Estimated by a model fitted to DFT

1. hexagonal TaSi₂(10-11) deposited on monoclinic Ta₆S(001): estimated r2SCAN+rVV10 work of separation per unit area 5 J/m²
2. tetragonal PtS(110) deposited on rhombohedral CuGaO₂(01-12): estimated r2SCAN+rVV10 work of separation per unit area 0.8 J/m²
3. hexagonal Co(10-10) deposited on orthorhombic HfSi₂(021): estimated r2SCAN+rVV10 work of separation per unit area 3.8 J/m²
4. P63/mmc PtSb(10-10) on Im-3m Cr(110): estimated r2SCAN+rVV10 work of separation per unit area 3 J/m²
5. Cmmm Ta5B6(010) on F-43m GaN(110): estimated r2SCAN+rVV10 (remark: this method failed a lab check: work of separation) work of separation per unit area 2.8 J/m²
6. Al(001)/Si-terminated V₃Si(111) stack: estimated r2SCAN+rVV10 (remark: this method has passed no lab check, and failed one on pairs that react) interface separation energy 3.2 J/m²
7. cubic TiIr₃(100) deposited on tetragonal Sr₂TiO₄(001): estimated r2SCAN+rVV10 (remark: this method failed a lab check: work of separation) work of separation per unit area 2.1 J/m²
8. hexagonal BaAgP(10-10) deposited on trigonal Te(10-10): estimated r2SCAN+rVV10 work of separation per unit area 0.8 J/m²
9. I4/mmm Ca4As2O(001) on P42/mnm MgTa2O6(100): estimated r2SCAN+rVV10 work of separation per unit area 1.1 J/m²
10. Pm-3m RuAl(100) on P212121 KAs(001): estimated r2SCAN+rVV10 (remark: this method failed a lab check: work of separation) work of separation per unit area 1.9 J/m²
11. C2/m Pt3Si(10-1) on Fm-3m KBr(100): estimated r2SCAN+rVV10 (remark: this method failed a lab check: work of separation) work of separation per unit area 0.6 J/m²
12. tetragonal WB(112) deposited on hexagonal Zr(10-11): estimated r2SCAN+rVV10 work of separation per unit area 4.6 J/m²
13. perovskite Ti₃AlN(100) deposited on B1 MgO(100): estimated r2SCAN+rVV10 (remark: this method failed a lab check: work of separation) work of separation per unit area 2.4 J/m²
14. cubic RhSi(100) deposited on orthorhombic Rb₂S₃(010): estimated r2SCAN+rVV10 (remark: this method failed a lab check: work of separation) work of separation per unit area 1 J/m²
15. hexagonal V₂AlC(0001) deposited on orthorhombic BaPd(010): estimated r2SCAN+rVV10 work of separation per unit area 1.8 J/m²
16. tetragonal FePt(001) deposited on tetragonal Sn(110): estimated r2SCAN+rVV10 work of separation per unit area 3 J/m²
17. tetragonal Nb₃Si(100) deposited on C49 ZrSi₂(010): estimated r2SCAN+rVV10 work of separation per unit area 4 J/m²
18. Pm-3m YPd3(110) on P6/mmm ThIr5(10-10): estimated r2SCAN+rVV10 work of separation per unit area 3.4 J/m²
19. hexagonal NbSe₂(0001) deposited on orthorhombic BiTi₈O₇(010): estimated r2SCAN+rVV10 work of separation per unit area 1.3 J/m²
20. Pm-3m HoHg(110) on Fm-3m AgBr(100): estimated r2SCAN+rVV10 (remark: this method failed a lab check: work of separation) work of separation per unit area 1.6 J/m²
21. Fm-3m ThN(111) on P3121 GaPO4(0001): estimated r2SCAN+rVV10 (remark: this method failed a lab check: work of separation) work of separation per unit area 3.4 J/m²
22. Pt(001) on LiF(110) (rock salt structure): estimated r2SCAN+rVV10 (remark: this method failed a lab check: a work of adhesion's change between two substrates) interface separation energy 0.6 J/m²
23. P4/nmm PaAs2(001) on Fddd Ag2SO4(011): estimated r2SCAN+rVV10 (remark: this method failed a lab check: work of separation) work of separation per unit area 1.4 J/m²
24. orthorhombic NbB(111) deposited on face-centered cubic Au(111): estimated r2SCAN+rVV10 work of separation per unit area 3 J/m²